These calculated values have been blurred a little, so none is exact.

For the energy of the Ge-site substitutional defect in the first atomic layer on the Si0.5Ge0.5 side, relative to the primary interface site for Be in place of Ge or Si at the interface of Si0.5Ge0.5 on Si(001) (1.69×10¹⁴ per cm²) (remark: the alloy is an ordered stand-in), the approximate r2SCAN value is 0.25 eV.
Entry for Pd migration by the interstitial mechanism in Al2O3 (C2/m, θ-phase, charge +2): approximate r2SCAN migration energy along [0 1 0] = about 0.8 eV.
Approximate r2SCAN+rVV10 with HSE06 band edges | cubic AlAs(110) grown on zinc-blende AgI(110) | ΔEv (AlAs relative to AgI) | 0.00 eV
Q: What is the approximate HSE06 binding energy (> 0 is attractive) for Fermi level at the host's own trapped hole's level for a nearest-neighbor V_Ge–Hf_Ge pair in alpha-quartz GeO2 (P3121, trigonal) (remark: the host may rearrange around Hf_Ge–v_Ge(+2); a lower state of Hf_Ge–v_Ge(+2) may be missing; v_Ge can rearrange into a lower defect)? A: about 2.32 eV.
Going by approximate HSE06 + SOC, the ΔEv (Al0.75Ga0.25As relative to Al0.3125Ga0.6875As0.9375P0.0625) for an AlxGa1−xAs (x = 0.75)/Al0.3125Ga0.6875As0.9375P0.0625 heterostructure, coherently strained to (001)-oriented GaAs should be about -0.16 eV.
Modelling the boron dopant occupying silicon site 4 (surrounded by 3 Ti, 1 Ge and 2 Si) in the film of an a-Ti0.50(Si,Ge)0.50-on-Si0.5Ge0.5 contact (wide sample 9) with approximate HSE06 (Ansatz, unrelaxed), one finds that the electron injection barrier shift is about -0.05 eV.
The approximate HSE06 functional places the highest solute-jump saddle-point energy Esp for Cl migration by the vacancy mechanism in GeO2 (P42/mnm, rutile, on O's site, paired with a vacancy of O, charge +3) (remark: The guest and the vacancy have formal charges of one sign, so they may repel, and be kept together only by the definition) at 0.47 eV.
The approximate r2SCAN prediction for the binding energy (> 0 is attractive) for As_Si⁺ + N_O⁰ -> (As_Si-N_O)⁺ of a nearest-neighbor N_O–As_Si pair in α-quartz SiO2 is 1.13 eV.
Approximate r2SCAN segregation energy from bulk Ge for interstitial Li at the Ge/Si(001) interface (1.69×10¹⁴ per cm²): -0.1 eV.
